Machine-learning estimates, not calculations

a tetragonal Mo₅Si₃ (101)/orthorhombic Ni₂Si (001) stack was studied in estimated r²SCAN+rVV10, where its work of separation equals 4.29 J m-2.
Within estimated r²SCAN+rVV10, a hexagonal NbB₂ (101̄1)/cubic ScS (100) stack is found to have a work of separation of 1.56 J m-2.
Within estimated r²SCAN+rVV10, a trigonal Er₂O₂Se (0001)/rhombohedral InF₃ (0001) stack is found to have a work of separation of 1.05 J m-2.
Within estimated r²SCAN+rVV10, a hexagonal Ti₂AlN (0001)/cubic YZn (110) stack is found to have a work of separation of 3.25 J m-2.
Within estimated r²SCAN+rVV10, a cubic Cu (110)/hexagonal Hf (0001) stack is found to have a work of separation of 3.83 J m-2.
a cubic Ag (100)/hexagonal TaB₂ (101̄1) stack was studied in estimated r²SCAN+rVV10, where its work of separation equals 2.17 J m-2.
Within estimated r²SCAN+rVV10, a cubic Cr (111)/rhombohedral Ca₂AsI (0001) stack (remark: this method failed a lab check: work of separation) is found to have a work of separation of 0.46 J m-2.
a rhombohedral PtCoO₂ (011̄2)/trigonal Tm₂O₂S (0001) stack was studied in estimated r²SCAN+rVV10 (remark: this method failed a lab check: work of separation), where its work of separation equals 1.74 J m-2.